Machine-learning estimates, not calculations

ML-r²SCAN+rVV10 gives Os (0001) bonded to Pb-terminated tetragonal perovskite-type PbTiO₃ (100) (remark: this method failed a lab check: a work of adhesion's change between two substrates) a work of separation of 1.1 J/m².
ML-r²SCAN+rVV10 gives MgTe (10-10)/LiBr (100) a work of separation of 0.4 J/m².
ML-r²SCAN+rVV10 gives P4/nmm BiOF(001) on Pnma BaI2(100) a work of separation of 0.3 J/m².
ML-r²SCAN+rVV10 predicts that hexagonal NbN (10-10)/In₄Se₃ (010) (remark: this method failed a lab check: work of separation) has a work of separation of 0.4 J/m².